| Formula | Symmetry | Theory | Cohesive energy [eV atom⁻¹] |
|---|---|---|---|
| Mn₃Pt | #139 | ML-r²SCAN | 4.34 |
| Ti₆ON | #163 | ML-r²SCAN | 5.78 |
| Cs₂Yb₂AsP | #99 | ML-r2SCAN+rVV10 | 3.14 |
| CaMgAl₂Ga₂Pd₁₈ | #156 | ML-r²SCAN | 4.27 |
| Nb₂HGe₂Si | #51 | ML-r²SCAN | 4.93 |
| Sc₈RuZr₃₁N₄₀ | #83 | ML-r²SCAN | 6.99 |
| Ca₁₄MgGa | #123 | ML-r²SCAN | 2.13 |
| GaAl2As3 | Cmc21 | ML-r2SCAN+rVV10 | 3.81 |